ML-r²SCAN predicts that Mg3Zr3Nb4Ge6Ir7 (Pmmm, #47) has an interband ε2 (5 eV) of 11.6.
ML-r²SCAN gives ReCs3Te2F15 (Pnma, #62) a longitudinal sound speed of 2.33 km/s.
ML-r2SCAN+rVV10 gives Ga2Na2Te3S (C2, #5) (calculated at 300 K) a four phonon percent of heat carrying phonons scattering of 22.2.
ML-PBEsol predicts that LaPtIn2 (Cmcm) has a density of 10.2 g/cm³.
ML-r²SCAN gives Zn2NiMn3 (P4/mmm, #123) an elastic constant (C12) of 82 GPa.
ML-r2SCAN+rVV10 predicts that ZnBeSe2 (Pmc21) has a Debye temperature of 351 K.
ML-r²SCAN gives SnAuZr6 (P-6m2, #187) a volume of 22.0 Å³/atom.
ML-r2SCAN, against HSE06's band edges gives Ca at the Lu position in TaLuO4 (P2/c, #13) a defect's deepest level, from the nearer band edge of 0.82 eV.
ML-r²SCAN predicts that Al3CsH8 (Pbcm, #57) has a vibrational free energy (200 K) of 133.5 meV/atom.
ML-r2SCAN+U gives MgP2O6 (C2/c) (at 300 K) a frequency below which heat is carried (90%) of 344 cm-1.
ML-r2SCAN+rVV10 gives MgZnTe2 (R-3m, #166) an electron mass (in the ab plane) of 0.274 m_e.
ML-HSE06 predicts that SnHfCa2O6 (P2_1/c, #14) has a reflectance below the gap of 0.102.